# Surrogate-model predictions for possibly hypothetical materials

compound; symmetry; functional; remark; result
orthorhombic calcium titanium oxide Ca2TiO4; Pnma; ML-r2SCAN+rVV10; -; electron effective mass 1.07 m0
NbB2 deposited on Si(100); -; ML-r2SCAN with HSE06 band edges; this method failed a lab check; electron barrier height 0.44 eV